Learned estimates of DFT results for known or invented materials (not simulated directly)

Within ML-HSE06 with spin–orbit coupling, the interface of In0.5625Al0.125Ga0.3125As with Ga0.5625In0.4375As, coherently strained to (001)-oriented InP is found to have a predicted band gap Eg of In0.4375Ga0.5625As of 0.632 eV.

Within ML-HSE06 with spin–orbit coupling, the interface of Al0.5In0.5As with Al0.75Ga0.25As0.0625Sb0.9375, coherently strained to (001)-oriented InP is found to have a predicted band gap Eg of Al0.75Ga0.25As0.0625Sb0.9375 of 1.05 eV.

MgS/AlAs0.125P0.875 on AlAs0.125P0.875(001) was studied in ML-HSE06 with spin–orbit coupling, where its predicted band gap Eg of AlAs0.125P0.875 equals 2.21 eV.

the interface of GaP0.125As0.875 with GaSb0.375As0.625, coherently strained to (001)-oriented InP was studied in ML-HSE06 with spin–orbit coupling, where its predicted band gap Eg of GaAs0.625Sb0.375 equals 0.65 eV.

Within ML-HSE06 with spin–orbit coupling, InAs/Hg0.3125Zn0.6875S0.6875Se0.3125 on InP(001) is found to have a predicted band gap Eg of Hg0.3125Zn0.6875S0.6875Se0.3125 of 1.44 eV.

Within ML-HSE06 with spin–orbit coupling, the interface of Sn0.0625Ge0.9375 with Ge0.125Si0.875, coherently strained to (001)-oriented Si0.375Ge0.625 is found to have a predicted band gap Eg of Si0.875Ge0.125 of 0.74 eV.

AlAs0.6875Sb0.3125/InP0.8125Sb0.1875 on GaSb(001) was studied in ML-HSE06 with spin–orbit coupling, where its predicted band gap Eg of InP0.8125Sb0.1875 equals 0.635 eV.

the interface of In0.4375Ga0.5625P0.4375Sb0.5625 with Ga0.8125In0.1875As, coherently strained to (001)-oriented In0.625Ga0.375As was studied in ML-HSE06 with spin–orbit coupling, where its predicted band gap Eg of In0.1875Ga0.8125As equals 0.528 eV.

Within ML-HSE06 with spin–orbit coupling, Si0.9375Sn0.0625/Si0.5625Ge0.4375 on Ge(001) is found to have a predicted band gap Eg of Si0.5625Ge0.4375 of 0.627 eV.

the interface of Ga0.0625In0.9375As with InP0.5625As0.4375, coherently strained to (001)-oriented GaSb was studied in ML-HSE06 with spin–orbit coupling, where its predicted band gap Eg of InAs0.4375P0.5625 equals 0.64 eV.

the interface of Hg0.5625Zn0.4375S0.9375Se0.0625 with GaP0.5625As0.4375, coherently strained to (001)-oriented GaAs0.9375P0.0625 was studied in ML-HSE06 with spin–orbit coupling, where its predicted band gap Eg of GaAs0.4375P0.5625 equals 1.80 eV.

Within ML-HSE06 with spin–orbit coupling, the interface of Ga0.875Al0.125Sb with In0.3125Al0.6875As0.6875Sb0.3125, coherently strained to (001)-oriented GaSb is found to have a predicted band gap Eg of In0.3125Al0.6875As0.6875Sb0.3125 of 1.13 eV.

Within ML-HSE06 with spin–orbit coupling, In0.375Ga0.625As/In0.875Ga0.125P on GaAs(001) is found to have a predicted band gap Eg of In0.875Ga0.125P of 1.49 eV.

the interface of In0.3125Ga0.6875As0.5625Sb0.4375 with Al0.4375Ga0.5625As0.375P0.625, coherently strained to (110)-oriented Ge was studied in ML-HSE06 with spin–orbit coupling, where its predicted band gap Eg of Al0.4375Ga0.5625As0.375P0.625 equals 1.97 eV.

Within ML-HSE06 with spin–orbit coupling, the interface of ZnTe with Al0.3125Ga0.6875As0.6875P0.3125, coherently strained to (001)-oriented ZnTe is found to have a predicted band gap Eg of Al0.3125Ga0.6875As0.6875P0.3125 of 0.66 eV.

Within ML-HSE06 with spin–orbit coupling, the interface of Ga0.9375In0.0625N with Ga0.875Al0.125N, coherently strained to (0001)-oriented AlN is found to have a predicted band gap Eg of Al0.125Ga0.875N of 3.49 eV.

Within ML-HSE06 with spin–orbit coupling, the interface of AlP with Ga0.3125In0.6875P, coherently strained to (001)-oriented AlAs0.1875P0.8125 is found to have a predicted band gap Eg of In0.6875Ga0.3125P of 1.68 eV.

Within ML-HSE06 with spin–orbit coupling, the interface of AlSb0.8125P0.1875 with Ga0.5625Al0.4375Sb, coherently strained to (001)-oriented In0.232Ga0.768As is found to have a predicted band gap Eg of Al0.4375Ga0.5625Sb of 0.75 eV.

Within ML-HSE06 with spin–orbit coupling, the interface of Ge0.65625Si0.34375 with AlSb0.25As0.75, coherently strained to (001)-oriented Si0.72Ge0.28 is found to have a predicted band gap Eg of AlAs0.75Sb0.25 of 1.09 eV.

the interface of Ga0.3125In0.6875As with AlSb0.9375As0.0625, coherently strained to (001)-oriented GaSb was studied in ML-HSE06 with spin–orbit coupling, where its predicted band gap Eg of AlAs0.0625Sb0.9375 equals 1.50 eV.

Within ML-HSE06 with spin–orbit coupling, the interface of In0.3125Ga0.6875As0.375Sb0.625 with In0.25Al0.75As0.125Sb0.875, coherently strained to (001)-oriented In0.625Al0.375As is found to have a predicted band gap Eg of In0.25Al0.75As0.125Sb0.875 of 1.07 eV.

Within ML-HSE06 with spin–orbit coupling, the interface of AlSb0.8125As0.1875 with In0.9375Ga0.0625As0.25P0.75, coherently strained to (001)-oriented InP is found to have a predicted band gap Eg of In0.9375Ga0.0625As0.25P0.75 of 1.09 eV.

Within ML-HSE06 with spin–orbit coupling, Al0.4375Ga0.5625As/In0.375Al0.625As0.5P0.5 on GaAs(001) is found to have a predicted band gap Eg of In0.375Al0.625As0.5P0.5 of 1.97 eV.

Within ML-HSE06 with spin–orbit coupling, the interface of Al0.0625In0.9375As with ZnS, coherently strained to (001)-oriented GaAs0.75Sb0.25 is found to have a predicted band gap Eg of ZnS of 2.31 eV.

Within ML-HSE06 with spin–orbit coupling, CdSe/MgS on ZnTe(001) is found to have a predicted band gap Eg of MgS of 3.77 eV.

Within ML-HSE06 with spin–orbit coupling, Al0.375Ga0.625As/In0.375Ga0.625As0.9375Sb0.0625 on GaAs(001) is found to have a predicted band gap Eg of In0.375Ga0.625As0.9375Sb0.0625 of 0.68 eV.

Within ML-HSE06 with spin–orbit coupling, the interface of In0.1875Al0.6875Ga0.125N with AlN, coherently strained to (0001)-oriented GaN is found to have a predicted band gap Eg of AlN of 5.10 eV.

Within ML-HSE06 with spin–orbit coupling, In0.25Ga0.75As0.3125Sb0.6875/CdSe on InAs(001) is found to have a predicted band gap Eg of CdSe of 1.34 eV.

Within ML-HSE06 with spin–orbit coupling, the interface of In0.9375Ga0.0625As0.25P0.75 with ZnS0.5Se0.3125Te0.1875, coherently strained to (001)-oriented Si0.5Ge0.5 is found to have a predicted band gap Eg of ZnS0.5Se0.3125Te0.1875 of 2.23 eV.

Within ML-HSE06 with spin–orbit coupling, the interface of In0.5625Al0.3125Ga0.125As with Ga0.1875In0.8125As, coherently strained to (001)-oriented InP is found to have a predicted band gap Eg of In0.8125Ga0.1875As of 0.417 eV.

MgS0.1875Se0.8125/In0.6875Ga0.3125As on In0.875Al0.125As(001) was studied in ML-HSE06 with spin–orbit coupling, where its predicted band gap Eg of In0.6875Ga0.3125As equals 0.359 eV.

Within ML-HSE06 with spin–orbit coupling, the interface of Al0.625Ga0.375As0.25Sb0.75 with In0.1875Al0.3125Ga0.5Sb, coherently strained to (110)-oriented InP is found to have a predicted band gap Eg of In0.1875Al0.3125Ga0.5Sb of 0.67 eV.